| formula | theory | remark | interface separation energy [J/m²] |
|---|---|---|---|
| orthorhombic Pd$_2$B(110) on a hexagonal In$_2$Se$_3$(10$\bar{1}$0) substrate | ML-r2SCAN+rVV10 | this method failed a lab check | 1.22 |
| Fm-3m LiI(100) on P42/mnm GeO2(110) | ML-r2SCAN+rVV10 | this method failed a lab check | 0.53 |
| cubic CdS(110) on an orthorhombic Co$_2$Si(001) substrate | ML-r2SCAN+rVV10 | this method failed a lab check | 1.69 |
| cubic LiCl(100) on a cubic TiC(100) substrate | ML-r2SCAN+rVV10 | this method failed a lab check | 0.44 |
| P63/mmc Lu(0001) on R-3m BaTiF6(11-20) | ML-r2SCAN+rVV10 | this method failed a lab check | 1.89 |
| β-Ta$_2$N(11$\bar{2}$$\bar{1}$) on a cubic ErSb(100) substrate | ML-r2SCAN+rVV10 | this method failed a lab check | 2.16 |
| I4/mmm Ca4Bi2O(001) on F-43m BeSe(110) | ML-r2SCAN+rVV10 | this method failed a lab check | 0.30 |
| tetragonal CuAu(001) on an orthorhombic Na$_2$PtO$_2$(011) substrate | ML-r2SCAN+rVV10 | this method failed a lab check | 1.00 |
| rhombohedral GeSb$_2$Te$_4$(0001) on a cubic ScF$_3$(110) substrate | ML-r2SCAN+rVV10 | this method failed a lab check | 0.16 |
| cubic BeSe(110) on an olivine-type Ca$_2$GeO$_4$(100) substrate | ML-r2SCAN+rVV10 | this method failed a lab check | 0.70 |
| hexagonal SrPd$_5$(10$\bar{1}$0) on a tetragonal CuGaS$_2$(110) substrate | ML-r2SCAN+rVV10 | this method failed a lab check | 1.81 |
| hexagonal TaB$_2$(10$\bar{1}$1) on a tetragonal BaZrN$_2$(001) substrate | ML-r2SCAN+rVV10 | this method failed a lab check | 0.83 |
| tetragonal BaTiO$_3$(100) on a rhombohedral Ga$_2$O$_3$(0001) substrate | ML-r2SCAN+rVV10 | this method failed a lab check | 1.90 |
| Pm-3m ThRh3(111) on Cc Cu2SiS3(010) | ML-r2SCAN+rVV10 | this method failed a lab check | 2.40 |
| trigonal Ta$_2$C(01$\bar{1}$1) on a rock-salt TbN(100) substrate | ML-r2SCAN+rVV10 | this method failed a lab check | 1.99 |
| Fm-3m PbSe(100) on I4/mmm WSi2(001) | ML-r2SCAN+rVV10 | this method failed a lab check | 1.17 |
| anti-ThCr2Si2-type Gd$_2$BiO$_2$(101) on a NiSeO$_4$(001) [Cmcm] substrate, coincidence cell 2 | ML-r2SCAN+rVV10 | this method failed a lab check | 1.88 |
| cubic HoTl(110) on a tetragonal Ca$_4$As$_2$O(001) substrate | ML-r2SCAN+rVV10 | this method failed a lab check | 0.97 |
| hexagonal Zr(0001) on a tetragonal Ta$_2$Si(112) substrate | ML-r2SCAN+rVV10 | this method failed a lab check | 4.15 |
| trigonal SnS$_2$(0001) on a cubic ZnGa$_2$O$_4$(100) substrate | ML-r2SCAN+rVV10 | this method failed a lab check | 0.54 |
| cubic K$_2$O(111) on a c-BN(110) substrate | ML-r2SCAN+rVV10 | this method failed a lab check | 0.36 |
| Fm-3m K2S(111) on I-4 ZnIn2Se4(001), fit 2 | ML-r2SCAN+rVV10 | this method failed a lab check | 0.82 |
| Fm-3m Cu(110) on Pnma BaCu2S2(101) | ML-r2SCAN+rVV10 | this method failed a lab check | 1.80 |
| L12 VIr$_3$(111) on a rock-salt MgO(100) substrate | ML-r2SCAN+rVV10 | this method failed a lab check | 1.04 |